Machine-learning estimates, not calculations

NbRu (101) grown on BaZnOS (110)
functional: surrogate r2SCAN+rVV10
remark: this method failed a lab check: work of separation
work of separation: 2.57 J/m²

Re (10-11) grown on Nb2Se (001)
functional: surrogate r2SCAN+rVV10
work of separation: 2.77 J/m²

Ni5Ge3 (100) grown on Ag (100)
functional: surrogate r2SCAN+rVV10
work of separation: 2.34 J/m²

Pd4S (001) grown on LiPb (01-12)
functional: surrogate r2SCAN+rVV10
work of separation: 2.41 J/m²

Fm-3m SrF2(111) on Fm-3m KI(110)
functional: surrogate r2SCAN+rVV10
work of separation: 0.25 J/m²

zinc-blende BN (111)B grown on GaSb (111)A
functional: surrogate r2SCAN+rVV10
work of separation: 1.57 J/m²

P42/mnm RuO2(100) on Fm-3m LuS(100)
functional: surrogate r2SCAN+rVV10
work of separation: 3.54 J/m²

PrMg2 (110) grown on monoclinic Ga2O3 (100)
functional: surrogate r2SCAN+rVV10
remark: this method failed a lab check: work of separation
work of separation: 1.47 J/m²